According to ML-r²SCAN+rVV10, LaSnNbO5 (P21) has an E$_{coh}$ per atom of 6.47 eV atom⁻¹.